The ML-estimated lattice constant a shown by CsK2LaAs2O8 [P-3m1] is 5.05 Å.

The ML-estimated lattice constant a shown by InSiH3CNCl3 [R3c] is 10.4 Å.

The ML-estimated band-gap energy shown by Si0.5Sn0.5O2 is 4.64 eV.

The ML-estimated electrical resistivity ρ shown by VPdSi is 193 μΩ cm.